Surrogate-model predictions

compound, space group, case, method, remark, result
monoclinic ZrO2, P21/c, "interstitial vanadium (V, which isn't a vacancy) next to interstitial vanadium (V, which isn't a vacancy)", ML-HSE06, shallow levels aren't counted, transition level above valence band (+1/0) 3.98 eV
4H-SiC, P63mc, interstitial Mn next to interstitial O, surrogate HSE06, shallow levels aren't counted, transition level above valence band (+2/+1) 0.83 eV
monoclinic Al2O3 (alumina), #12, "N_i diffusion, θ-phase, q=+1", estimated r2SCAN, -, migration barrier 1.37 eV
beta-gallium oxide, -, Sr_Ga–Ca_Ga, ML-HSE06, -, binding energy (positive if they attract) (between neutral defects) 0.54 eV
AlN (aluminum nitride), -, "Fe_i diffusion, q=+3", ML-estimated HSE06, -, migration barrier 2.17 eV
cubic indium oxide, -, Be_i–Cl_O, surrogate HSE06, shallow levels aren't counted, transition level above valence band (+3/+1) 2.52 eV
cubic BAs (boron arsenide), #216, "B-vacancy-assisted migration of B-site Cd, zinc-blende, q=+2", ML-predicted r2SCAN, -, migration barrier 3.47 eV
GaN (gallium nitride), -, V_Ga–As_Ga, ML-predicted HSE06, -, binding energy (positive if they attract) (As_Ga(+2) + v_Ga(0) → As_Ga–v_Ga(+2)) 0.75 eV
α-quartz SiO2, P3221, Be on Si's site next to Sn on Si's site, ML-predicted HSE06, -, binding energy (positive if they attract) (Be_Si(-1) + Sn_Si(0) → Be_Si–Sn_Si(-1)) 0.4 eV
β-Si3N4, P63/m, La on Si's site next to Na on Si's site, ML-HSE06, -, binding energy (positive if they attract) (La_Si(0) + Na_Si(-1) → La_Si–Na_Si(-1)) 1.6 eV
baddeleyite-type hafnium oxide, -, Sc_Hf–Br_O, ML-HSE06, -, binding energy (positive if they attract) (Br_O(+3) + Sc_Hf(-1) → Br_O–Sc_Hf(+2)) 1.41 eV
tetragonal HfSiO4 (hafnium silicate), #141, Si_i–Nb_Si, ML-estimated HSE06, -, binding energy (positive if they attract) (Nb_Si(+1) + Si_i(+2) → Nb_Si–Si_i(+3)) 0.43 eV